Ag(111) on a WC-terminated W₂C(110) substrate by ML-r2SCAN+rVV10 (remark: this method failed a lab check) -> work of interfacial separation per unit area 2.45 J/m²
AlRu₂O₆ (space group P4₂/mnm, tetragonal), Vac_O migration, path: the easiest by ML-r2SCAN on a learned potential's paths -> migration energy 1.49 eV
Si₀.₆₁Ca₀.₂₈Al₀.₁₁Ox glass by ML-r2SCAN+rVV10 (remark: a learned potential made the glass) -> formation energy -3.13 eV atom⁻¹
PdTe₂/single-layer WSi₂N₄ by ML-r2SCAN+rVV10 with HSE06 band edges (remark: this method failed a lab check) -> Schottky barrier Φn 1.73 eV
crystalline NbZrC2 on amorphous Al2O3 by ML-r2SCAN (remark: a learned potential made the glass; this method failed a lab check) -> effective work function 3.92 eV
monolayer SnS2 on Ag(111) by ML-r2SCAN+rVV10 -> work of adhesion W_adh for rigid separation 0.88 J/m²
Al₀.₇₂La₀.₁₈Si₀.₁Ox glass by ML-r2SCAN with HSE06's shift (remark: a learned potential made the glass; this method failed a lab check) -> estimated optical gap E_opt from Tauc extrapolation 6.35 eV
Zn₀.₅₁Zr₀.₂₅Ti₀.₂₄Ox glass by ML-r2SCAN+rVV10 (remark: a learned potential made the glass) -> formation energy -2.70 eV atom⁻¹